Approximate values: calculated results with some random noise added.

The short answer is that the approximate r²SCAN+rVV10 with HSE06 band edges barrier height ΦBn for the hexagonal AuSn(0001)/cubic Mg₂Ge(111) contact (remark: this method failed a lab check: a barrier's change between two metals on one substrate) is about 0.32 eV.
Using approximate DFT (r2SCAN), we find that the segregation energy from bulk In₀.₅Ga₀.₅As for Mg replacing Al, Ga or In at the interface of In₀.₅Al₀.₅As grown on (001) In₀.₅Ga₀.₅As (0.72·10¹⁴ at./cm²) is about 0.05 eV.
Note that the approximate hybrid DFT (HSE06) pairing energy (neutral defects, positive if bound) for the silicon-selenium pair (SiGa–SeAs) in zinc-blende gallium arsenide (F4̄3m, cubic) is about 0.2 eV.
With the approximate PBE0 functional, the pairing energy (C_O•••• + Sr_Zr′′ → (C_O-Sr_Zr)••, positive if bound) for C on O's site next to Sr on Zr's site in monoclinic ZrO2 (P21/c) (remark: the host may rearrange around C_O(+4)) works out to 2.35 eV.
For a bilayer with ZrNBr on top of MoSi₂N₄ (remark: this method failed a lab check: barrier for holes), approximate r²SCAN+rVV10 with HSE06 band edges gives the VBO (bottom layer − the top layer) as 1.4 eV.
Based on approximate hybrid DFT (HSE06), the 3D migration barrier for potassium hopping between interstitial positions in diamond-cubic silicon (Fd3̄m, cubic, q=+1) is estimated at about 1.66 eV.
Applied to germanium hopping between interstitial positions in zinc-blende boron nitride (F4̄3m, cubic, q=+2), approximate hybrid DFT (HSE06) gives the 3D migration barrier as 4.99 eV.
In the case of crystalline Ir3Mo on amorphous HfO2 with 4.5 O/nm² between them (remark: a learned potential made the glass), the unrelaxed W_sep from approximate DFT (r2SCAN) is about 2.77 J/m².
Next is the hydrogen-titanium pair (Hᵢ–Ti_Al) in wurtzite aluminum nitride (P6₃mc, hexagonal), where approximate DFT (r2SCAN) puts the pairing energy (Ti_Al• + Hᵢ′ → (Ti_Al-Hᵢ)×, positive if bound) at about 1.33 eV.
Approximate DFT (r2SCAN) predicts the 3D migration barrier for migration of the Zr_In–V_In pair in bixbyite indium(III) oxide (Ia3̄, cubic, q=-2) to be about 2.70 eV.
Estimated pairing energy (neutral defects, positive if bound) for Bi on Si's site next to Sn on Si's site in diamond cubic Si (Fd-3m) (approximate hybrid DFT (HSE06)): 0.1 eV.
The approximate r²SCAN with HSE06 band edges barrier height ΦBp for a MoNi₄/Ga₂AsSb(001) Schottky contact (remark: this method failed its lab check) is 0.4 eV.
For the tin-fluorine pair (SnGa–FN) in wurtzite gallium nitride (P6₃mc, hexagonal), the lowest energy found relative to the nearest-neighbour configuration for defects 3.23 Å apart in charge state +3 expected from approximate DFT (r2SCAN) is -0.6 eV.
[approximate HSE06 + spin-orbit coupling] The VBO (first layer − the second layer) for the Ge/In₀.₂₅Ga₀.₇₅As heterojunction (substrate: Ge(110)) is about 0.5 eV.
For the phosphorus-aluminum pair (PSi–AlSi) in 3C-silicon carbide (F4̄3m, cubic), we find the approximate DFT (r2SCAN) lowest energy found relative to the nearest-neighbour configuration for defects 4.36 Å apart in charge state 0 to be 0.11 eV.
The approximate HSE06 + spin-orbit coupling prediction for the CBO (second layer − the first layer) of the In₀.₇₅Ga₀.₂₅As₀.₈₇₅Sb₀.₁₂₅/Al₀.₁₂₅Ga₀.₈₇₅As₀.₁₈₇₅Sb₀.₈₁₂₅ heterojunction (substrate: InP(001)) is 1.0 eV.
At the approximate hybrid DFT (HSE06) level, the pairing energy (Fermi level at the conduction band minimum, positive if bound) for the magnesium-magnesium pair (MgCu–MgCu) in cuprite copper(I) oxide (remark: the host may rearrange around Mg_Cu–Mg_Cu(0); the host may rearrange around Mg_Cu(-1)) is about 1.8 eV.
